Machine-learning estimates, not calculations

Calculations on NdCd (100) deposited on Ni₂In₃ (0001) with estimated r2SCAN+rVV10 yield a work of interfacial separation of 2.49 J m⁻².
Calculations on KNdS₂ (101̄4) deposited on GaSb (100) with estimated r2SCAN+rVV10 yield a work of interfacial separation of 0.66 J m⁻².
With estimated r2SCAN+rVV10, we obtain for LaSeF (101̄0) deposited on SrAgP (101̄0) a work of interfacial separation of 1.18 J m⁻².
With estimated r2SCAN+rVV10, we obtain for P-3m1 BaMg2Bi2(0001) on F-43m ZnTe(111)B a work of interfacial separation of 0.71 J m⁻².